Rh4Ga3Sn (space group P4/mmm), (001) surface
functional: ML-RPBE
CO adsorption energy (RPBE): -0.20 eV